Surrogate-model predictions

{"formula": "zinc-blende GaSb", "sg": "F-43m", "case": "nearest-neighbor pair of interstitial O and C at a Ga site", "xc": "ML-predicted HSE06", "binding energy (positive if they attract) (C_Ga(+1) + O_i(0) → C_Ga–O_i(+1)) [eV]": 0.52}
{"formula": "w-AlN", "case": "interstitial Co next to interstitial N", "xc": "ML-predicted HSE06", "pair binding energy at total charge +2 [eV]": 0.54}
{"formula": "CuAu-type InGaAs2", "case": "P_Ga-Ti_Ga pair, an ordered alloy", "xc": "ML-predicted HSE06", "fixed-charge binding energy for P_Ga(+2) + Ti_Ga(+1) → P_Ga–Ti_Ga(+3) [eV]": -0.5}
{"formula": "hexagonal La2O3", "case": "1NN complex of As substituting for La with interstitial O", "xc": "ML-estimated HSE06", "binding energy (positive if they attract) (As_La(+2) + O_i(+2) → As_La–O_i(+4)) [eV]": -0.24}
{"formula": "diamond cubic Si", "case": "complex of the Se_Si substitutional defect and a single Ag atom replacing Si at nearest-neighbour separation", "xc": "estimated HSE06", "binding energy of the complex formed via Ag_Si(-1) + Se_Si(0) → Ag_Si–Se_Si(-1) [eV]": 2.07}
{"formula": "2H-MoS2", "sg": "P63/mmc", "case": "substitutional Ta on the Mo sublattice paired with substitutional Ta on the Mo sublattice", "xc": "ML-predicted HSE06", "binding energy (positive if they attract) (Ta_Mo(-1) + Ta_Mo(-1) + h⁺ → Ta_Mo–Ta_Mo(-1)) [eV]": -0.18}
{"formula": "4H-SiC", "case": "Be_Si-Zn_Si complex", "xc": "surrogate HSE06", "binding energy when E_F lies at mid-gap [eV]": -0.97}
{"formula": "zinc-blende SiGe", "case": "Cd atom occupying a Ge site paired with a vacant Ge site, an ordered alloy", "xc": "ML-predicted HSE06", "binding energy (positive if they attract) (Fermi level at the conduction band's bottom) [eV]": 0.08}
{"formula": "zinc-blende GaAs", "case": "complex of Li at a site normally held by Ga and C on the As sublattice at nearest-neighbour separation", "xc": "surrogate HSE06", "binding energy (positive if they attract) (C_As(-1) + Li_Ga(0) + h⁺ → C_As–Li_Ga(0)) [eV]": 0.26}
{"formula": "hafnon, HfSiO4", "case": "potassium at a silicon site next to zinc in place of one hafnium atom", "xc": "estimated HSE06", "E_B (neutral) [eV]": 2.9}
{"formula": "monoclinic HfO2", "case": "F on O's site next to interstitial Li", "xc": "surrogate HSE06", "binding energy for all-neutral constituents [eV]": 0.73}
{"formula": "InGaZnO4", "sg": "P2/m", "case": "1NN complex of Al occupying one In site with the Be_i defect, an ordered alloy", "xc": "estimated HSE06", "binding energy (positive if they attract) (Fermi level at the conduction band's bottom) [eV]": 0.32}
{"formula": "bulk 2H-WSe2", "case": "interstitial C atom paired with one C atom in place of a host Se atom at nearest-neighbour distance", "xc": "ML-estimated HSE06", "equilibrium binding energy at the valence band's top [eV]": 2.41}
{"formula": "tetragonal SrTiO3", "case": "Cl atom occupying an O site paired with Si substituting for Sr", "xc": "ML-estimated HSE06", "binding energy evaluated at mid-gap [eV]": 0.29}
{"formula": "α-quartz SiO2", "sg": "P3221", "case": "F occupying one O site and Ca at a site normally held by Si on neighbouring sites", "xc": "ML-predicted HSE06", "binding energy for Ca_Si(-2) + F_O(+1) → Ca_Si–F_O(-1) [eV]": 4.2}
{"formula": "argutite (GeO2)", "case": "N on O's site next to interstitial Cr", "xc": "ML-predicted HSE06", "neutral complex dissociation energy [eV]": 2.24}